- Na2SrNb2O7 (space group I4/mmm, tetragonal): ML-r²SCAN predicted smallest valence-to-conduction band separation at the same k-point 2.63 eV
- AlZnGaSb2Te2Se5 (space group P-1): ML-HSE06 predicted smallest valence-to-conduction band separation at the same k-point 1.54 eV